Q: What does ML-r²SCAN0 give for Be₃V₂O₈ (beryllium orthovanadate) (R3) (remark: without LO-TO splitting)?
A: The highest zone-center phonon frequency is 1078 cm⁻¹.

Q: What does ML-DFT-r2SCAN give for ScWO4F (C2/m) (remark: without LO-TO splitting)?
A: The highest zone-center phonon frequency is 1015 cm⁻¹.

Task: estimate the ML-r²SCANh result for C₂H₂CuN₃ (P1̄) (remark: without LO-TO splitting).
Answer: highest zone-center phonon frequency 3335 cm⁻¹

Q: What does ML-DFT-r2SCAN give for YMn₆Al₃Bi₄O₂₂ (C2/m) (remark: without LO-TO splitting)?
A: The highest zone-center phonon frequency is 763 cm⁻¹.

Task: estimate the ML-r²SCAN+U result for MgVInNiO₆ (Pbcn) (remark: without LO-TO splitting).
Answer: highest zone-center phonon frequency 860 cm⁻¹

Q: What does ML-DFT-r2SCAN give for Li₂ZnSnSe₃S (Cm) (remark: without LO-TO splitting)?
A: The highest zone-center phonon frequency is 396 cm⁻¹.

Q: What does ML-r²SCANh give for Ag₂CdBe₃Ga₂S₈ (P1) (remark: without LO-TO splitting)?
A: The highest zone-center phonon frequency is 547 cm⁻¹.

Q: What does ML-DFT-r2SCAN give for CaGeAs (I4₁md) (remark: without LO-TO splitting)?
A: The highest zone-center phonon frequency is 263 cm⁻¹.

Q: What does ML-r²SCANh give for SrCdGa4Sb2O11 (P-31m) (remark: without LO-TO splitting)?
A: The highest zone-center phonon frequency is 836 cm⁻¹.

Q: What does ML-DFT-r2SCAN give for AgHf₂Te₃ (P3̄m1) (remark: without LO-TO splitting)?
A: The highest zone-center phonon frequency is 177 cm⁻¹.

Q: What does ML-DFT-r2SCAN give for Co₃VSe₄ (R3m) (remark: without LO-TO splitting)?
A: The highest zone-center phonon frequency is 344 cm⁻¹.

Task: estimate the ML-DFT-r2SCAN result for MgBeZn2Sn4As8 (I-4) (remark: without LO-TO splitting).
Answer: highest zone-center phonon frequency 450 cm⁻¹

Task: estimate the ML-DFT-r2SCAN result for CuMn₂O₄(O₂)₂ (Fddd) (remark: without LO-TO splitting).
Answer: highest zone-center phonon frequency 1080 cm⁻¹

Task: estimate the ML-DFT-r2SCAN result for CaSn(PO₄)₂ (Pbca) (remark: without LO-TO splitting).
Answer: highest zone-center phonon frequency 1236 cm⁻¹

Task: estimate the ML-DFT-r2SCAN result for YFeSi (Pnma) (remark: without LO-TO splitting).
Answer: highest zone-center phonon frequency 325 cm⁻¹

Task: estimate the ML-r²SCANh result for K2Nb4O11 (C2/m) (remark: without LO-TO splitting).
Answer: highest zone-center phonon frequency 948 cm⁻¹

Task: estimate the ML-r²SCAN+rVV10 result for Cu3(TeO3)2F2 (C2/m) (remark: without LO-TO splitting).
Answer: highest zone-center phonon frequency 794 cm⁻¹

Q: What does ML-HSEsol give for Ba4Zn2ICl3O4 (R3) (remark: without LO-TO splitting)?
A: The highest zone-center phonon frequency is 618 cm⁻¹.

Q: What does ML-DFT-r2SCAN give for B₂₂P₃S₄ (P3̄m1) (remark: without LO-TO splitting)?
A: The highest zone-center phonon frequency is 1113 cm⁻¹.

Task: estimate the ML-r²SCAN+rVV10 result for LiY2CuSe4 (R3m) (remark: without LO-TO splitting).
Answer: highest zone-center phonon frequency 312 cm⁻¹

Task: estimate the ML-DFT-r2SCAN result for Mg₂AlSbO₆ (P2₁/c) (remark: without LO-TO splitting).
Answer: highest zone-center phonon frequency 782 cm⁻¹

Q: What does ML-HSEsol give for NaThAgAs₂ (P3̄m1) (remark: without LO-TO splitting)?
A: The highest zone-center phonon frequency is 202 cm⁻¹.

Q: What does ML-DFT-r2SCAN give for YFO (F-43m) (remark: without LO-TO splitting)?
A: The highest zone-center phonon frequency is 427 cm⁻¹.

Task: estimate the ML-r²SCAN+U result for ZnFeP2O7 (P-1) (remark: without LO-TO splitting).
Answer: highest zone-center phonon frequency 1176 cm⁻¹

Task: estimate the ML-DFT-r2SCAN result for BePtGeO₆ (C2/c) (remark: without LO-TO splitting).
Answer: highest zone-center phonon frequency 807 cm⁻¹

Task: estimate the ML-r²SCAN+rVV10 result for MnCrSe₂ (P2₁/c) (remark: without LO-TO splitting).
Answer: highest zone-center phonon frequency 268 cm⁻¹

Q: What does ML-r²SCAN+rVV10 give for Zn₃AlAs₃ (Cm) (remark: without LO-TO splitting)?
A: The highest zone-center phonon frequency is 362 cm⁻¹.

Q: What does ML-DFT-r2SCAN give for Ag₄HgSi₂S₇ (Cc) (remark: without LO-TO splitting)?
A: The highest zone-center phonon frequency is 565 cm⁻¹.

Task: estimate the ML-DFT-r2SCAN result for Eu₂(CN₂)Cl₂ (C2/m) (remark: without LO-TO splitting).
Answer: highest zone-center phonon frequency 2139 cm⁻¹

Q: What does ML-DFT-PBEsol give for Sr₄Pr₅Sb₂Ru₂O₁₃ (P1̄) (remark: without LO-TO splitting)?
A: The highest zone-center phonon frequency is 621 cm⁻¹.

Task: estimate the ML-DFT-r2SCAN result for NaIn5S8 (F-43m) (remark: without LO-TO splitting).
Answer: highest zone-center phonon frequency 348 cm⁻¹

Q: What does ML-DFT-r2SCAN give for Ho₃Ga₅Pb₁₅O₃₀ (P2₁/c) (remark: without LO-TO splitting)?
A: The highest zone-center phonon frequency is 717 cm⁻¹.